CaZn5Ti2 [Immm, No. 71] | ML-r2SCAN | interband contribution to ε2 at 2 eV 19.8
Pb4MgGa2 [R-3m, No. 166] | ML-r2SCAN | interband contribution to ε2 at 2 eV 21.7
V6PtP [Pm-3, No. 200] | ML-r2SCAN | interband contribution to ε2 at 2 eV 36.1
LaZn2Ga6 [P4/mmm] | ML-r2SCAN | interband contribution to ε2 at 2 eV 32.0